# Properties predicted by machine learning for materials that may not exist (not first-principles results)

ML-r2SCAN gives La2Cu4GaZn3 intermetallic (P-4m2) a R_min at the reflectivity dip of 51.1 %.